compound & symmetry & method & avg. Im ε$_{inter}$ for λ from 800 to 2500 nm \\
\hline
SrPd$_{7}$Bi$_{2}$In$_{2}$ & C2/m & ML-DFT (r2SCAN) & 37.9 \\